These calculated values have been blurred a little, so none is exact.

For a N atom occupying an O lattice site in rutile GeO2 (remark: N_O(+5) can rearrange into a lower defect; N_O(+5) may not be converged; the host may rearrange around N_O(+4); the host may rearrange around N_O(+5)), we find the approximate PBE0 (5+/4+) thermodynamic transition level above the valence band edge to be about 0.55 eV.
Checked the approximate DFT (r2SCAN) average segregation energy per defect for Rh Σ11(332) GB (structure II) + S_i (site 1, 2× cell) and got about -2.7 eV.
With exchange and correlation described by approximate hybrid DFT (HSE06), the binding energy for EF at midgap (energy released on pairing) for a defect pair of a Sn atom occupying an In lattice site and an O atom occupying a P lattice site in InP is 0.0 eV.
Result for a defect pair of interstitial H and a Sc atom occupying an Al lattice site in AlN, approximate DFT (r2SCAN) level, binding energy for (Sc_Al-H_i)⁺ formed from Sc_Al⁰ + H_i⁺ (energy released on pairing): about 0.9 eV.
For germanium substituted for gallium at the interface of InAs grown on GaSb(001) (1.33 x 10^14 cm^-2), we find the approximate hybrid DFT (HSE06) energy for Ga-site substitution in the second GaSb atomic layer with respect to the main interfacial site to be about 0.0 eV.
Approximate DFT (r2SCAN) predicts the (2 0 -1) in-plane migration barrier (upper bound) for interstitial Cu (Cu_i) diffusion in θ-Al2O3 (q=+1) to be 2.48 eV.
For the metastable (2−/3−) thermodynamic transition level above the valence band edge for a defect pair of interstitial H and a Ge atom occupying an Y lattice site in cubic Y2O3, the approximate DFT (r2SCAN) value is about 5.0 eV.
For La migration by the interstitial mechanism in Sc2O3 (Ia-3, bixbyite, charge +3), approximate hybrid DFT (HSE06) gives the 3D migration energy barrier Em as about 2.76 eV.
Entry for an AgGaS2(110) (I-42d)/Na2S(111) (Fm-3m) heterostructure: approximate r²SCAN+rVV10 with HSE06 band edges valence-band offset (AgGaS2 minus Na2S) = about 0.44 eV.
Entry for AuZn(100) (Pm-3m) on a MgO(100) (Fm-3m) substrate (remark: this method failed a lab check: a barrier's change between two metals on one substrate): approximate r²SCAN+rVV10 with HSE06 band edges n-type SBH = 2.70 eV.
